Surrogate-model predictions

## o-hafnium oxide [Pca2$_{1}$, No. 29], Va$_{Hf}$–O$_{i}$
ML-estimated HSE06 results
remark: shallow levels aren't counted
trap level E$_{t}$ − E$_{v}$ (4−/6−): 3.1 eV